{"compound": "La2Y3Pt2 intermetallic", "space_group": "C2/m, monoclinic", "method": "ML-DFT-PBEsol", "electron-phonon resistivity at 300 K [micro-ohm cm]": 102}
{"compound": "SiP2", "space_group": "Pbam, orthorhombic", "system": "O atom occupying a P lattice site (O(P))", "method": "ML-r2SCAN+rVV10 with HSE06 band edges", "remark": "further charges may be stable", "(−/0) acceptor level above the valence band [eV]": 1.51}
{"compound": "lanthanum titanium selenide (La5Ti2Se2)", "space_group": "Cmce, orthorhombic", "method": "ML-r2SCAN+rVV10", "Drude plasma energy ħΩ_p [eV]": 1.59}
{"compound": "Hf4CoSrK3O12", "space_group": "P3m1, trigonal", "method": "ML-r2SCAN+rVV10", "elastic shear modulus [GPa]": 93}
{"compound": "lanthanum zinc silicide (La2Zn5Si)", "space_group": "Amm2, orthorhombic", "method": "ML-DFT (r2SCAN)", "elastic shear modulus [GPa]": 42.4}
{"compound": "amorphous Zr–Al–Hf–O (18.8 at.% Zr, 13.1 at.% Al, 3.6 at.% Hf and 64.5 at.% O)", "method": "ML-r2SCAN with HSE06's shift", "remark": "a learned potential made the glass; this method failed a lab check", "estimated Tauc gap [eV]": 5.31}
{"compound": "barium aluminum antimonide (BaAlSb2)", "space_group": "P4/nmm, tetragonal", "method": "ML-DFT (r2SCAN)", "electron-phonon resistivity at 300 K [micro-ohm cm]": 40.7}
{"compound": "amorphous SiSbPTe (atomic ratio Si:Sb:P:Te = 46:11:26:17)", "method": "ML-r2SCAN+rVV10", "remark": "a learned potential made the glass", "Young's modulus [GPa]": 48.8}
{"compound": "TaNb9Fe7Cu7Ni7", "space_group": "I-4m2", "method": "ML-DFT (r2SCAN)", "E_f [eV/atom]": -0.05}
{"compound": "titanium tin oxide (Ti7SnO4)", "space_group": "Imm2, orthorhombic", "method": "ML-hybrid DFT (HSE06)", "estimated VBM–CBM gap [eV]": 0.00}
{"compound": "amorphous GaGeSbS (atomic ratio Ga:Ge:Sb:S = 40:14:9:37)", "method": "ML-r2SCAN+D3", "remark": "a learned potential made the glass", "energy of formation (E_form) [eV/atom]": -0.40}
{"compound": "rhodium silicide (Rh2Si)", "space_group": "I4/mmm, tetragonal", "method": "ML-r2SCAN, quasi-harmonic to first order", "r2SCAN-calculated average linear thermal expansivity at T = 300 K [ppm/°C]": 8.5}
{"compound": "amorphous Nb–Mg–O–N (26.4 at.% Nb, 5.4 at.% Mg, 62.1 at.% O and 6.1 at.% N)", "method": "ML-r2SCAN+rVV10", "remark": "a learned potential made the glass", "formation energy relative to the pure elements [eV/atom]": -2.74}
{"compound": "Hf2ScYSrN5(10-13)", "space_group": "P6_3mc, hexagonal", "method": "ML-DFT (r2SCAN)", "E_surf [J m⁻²]": 1.60}
{"compound": "Ti2Be3Zn intermetallic", "space_group": "P6_3/mmc, hexagonal", "system": "(0001) surface", "method": "ML-DFT (r2SCAN)", "E_surf [J m⁻²]": 2.28}
{"compound": "amorphous Si–Sr–La–O (25.3 at.% Si, 8.4 at.% Sr, 2.9 at.% La and 63.4 at.% O)", "method": "an ML model of a learned potential", "ρ_mass [g/cm^3]": 3.16}
{"compound": "In2Mg5Y2Se3S6", "space_group": "Pm, monoclinic", "method": "ML-r2SCAN+rVV10", "average electron effective mass [mₑ]": 0.62}
{"compound": "Au3CrBr20O56(1 0 1)", "space_group": "P-1, triclinic", "method": "ML-r2SCAN+rVV10", "E_surf [J m⁻²]": 0.26}
{"compound": "Zr", "space_group": "P6_3/mmc, hexagonal", "system": "dilute limit of Ga doping", "method": "ML-DFT (r2SCAN)", "solution energy E_sol (elemental solute reference) [eV]": -0.88}
{"compound": "gallium europium scandium oxide (Ga17EuSc6O36)", "space_group": "P1, triclinic", "method": "ML-hybrid DFT (HSE06)", "E_f [eV/atom]": -2.44}
{"compound": "amorphous SiC0.333 (ρ = 2.487 g/cm³)", "method": "ML-r2SCAN+rVV10", "remark": "a learned potential made the glass", "Young's modulus [GPa]": 157}
{"compound": "CaGe2O4(0 0 1)", "space_group": "Cmcm, orthorhombic", "method": "ML-r2SCAN+rVV10", "E_surf [J m⁻²]": 0.65}
{"compound": "AlN (10-10) contacted by Ta3Sn", "method": "ML-r2SCAN with HSE06 band edges", "remark": "this method failed a lab check", "Schottky barrier Φn [eV]": 2.61}
{"compound": "magnesium beryllium oxide (Mg2BeO3)", "space_group": "Pnma, orthorhombic", "method": "ML-hybrid DFT (HSE06)", "electronic contribution to the dielectric constant": 2.93}